Approximate values from a learned model for possibly hypothetical materials (not first-principles results)

Sc4MgLa4Te2Se2S3 (space group I-4m2)
functional: ML-r2SCAN+rVV10
bare plasma frequency ωpl: 2.65 eV

Co9Ge4Cl2 (space group Fmm2)
functional: ML-DFT (r2SCAN)
compression modulus: 70 GPa

CoBaS2 (space group P-1)
functional: ML-r2SCAN+rVV10
remark: without LO-TO splitting
highest phonon wavenumber at q = 0 (without LO–TO splitting): 347 cm-1

InRb2CsAs2 (space group Ibam), temperature: 300
functional: ML-r2SCAN+rVV10
isotopically pure average lattice thermal conductivity at 300 K (r2SCAN, BTE): 0.61 W/m·K

film of Mo3La on amorphous HfO2, with 4.5 interfacial O atoms per nm²
functional: ML-DFT (r2SCAN)
remark: a learned potential made the glass
work per unit area to separate the interface without relaxation: 3.13 J/m^2

SrF2 (110)/BiOF (001) interface
functional: ML-r2SCAN+rVV10 with HSE06 band edges
valence band offset Ev(film) − Ev(substrate): -1.69 eV

ZnTl2B2O5 (space group Cc)
functional: ML-r2SCANh
remark: without LO-TO splitting
highest phonon wavenumber at q = 0 (without LO–TO splitting): 1371 cm-1

a-Se71As12Ge9Si8
functional: ML-r2SCAN+D3
remark: a learned potential made the glass
ΔE_form: -0.14 eV per atom

AlCa2NaF8 (space group I4/mmm)
functional: ML-DFT (r2SCAN)
ΔEf: -3.86 eV per atom

Sn4LiTe5 (space group I4/mmm)
functional: ML-hybrid DFT (HSE06)
estimated band gap: 0.00 eV

BaCu2Si (space group P63/mmc)
functional: ML-DFT (r2SCAN)
estimated band gap: 0.00 eV

film of NiGe (001) on ScN (100)
functional: ML-r2SCAN+rVV10
remark: this method failed a lab check
work of separation W_sep: 1.54 J/m^2

PdTe2/1L-WSi2N4
functional: ML-r2SCAN+rVV10
energy per unit area to separate the interface into unrelaxed slabs: 0.27 J/m^2

IRuP8F24(010) surface (space group Amm2)
functional: ML-r2SCAN+rVV10
IP: 6.14 eV

Pb (001)/wurtzite-type BeO (10−10) stack
functional: ML-r2SCAN+rVV10
remark: this method failed a lab check
work of separation W_sep: 0.33 J/m^2

KCrO6I (space group P2_1/c)
functional: ML-hybrid DFT (HSE06)
estimated band gap: 3.95 eV

TiRh3/4H-SiC (0001) interface
functional: ML-DFT (r2SCAN)
γ_int: 0.73 J/m^2

NaMgF3 (001) with a Bi (01-12) overlayer
functional: ML-r2SCAN+rVV10 with HSE06 band edges
remark: this method failed a lab check
Schottky barrier to the conduction band: 3.45 eV

film of crystalline Au3Cu on amorphous Al2O3, with 7 interfacial O atoms per nm²
functional: ML-DFT (r2SCAN)
remark: a learned potential made the glass
work per unit area to separate the interface without relaxation: 2.17 J/m^2

PaAlBr4Cl3F (space group P1)
functional: ML-hybrid DFT (HSE06)
estimated band gap: 3.22 eV

ZrSr2O4 (space group P4_2/ncm)
functional: ML-HSE06, on the structure from r2SCAN
high-frequency dielectric constant (HSE06): 3.64

InKSi2O6 (space group C2/c)
functional: ML-DFT (r2SCAN)
compression modulus: 113 GPa

SnRe4Fe5(31-2) surface (space group C2/m)
functional: ML-DFT (r2SCAN)
surface energy γ: 2.16 J/m^2

Zn3V2O8 (space group R-3m), interstitial H
functional: an ML model of the study of a defect (r2SCAN, against HSE06's band edges, with one trapped carrier's self-interaction removed)
remark: further charges may be stable
ΔHf of the defect at EF = E_VBM + Eg/2 in its most favorable growth limit: 0.29 eV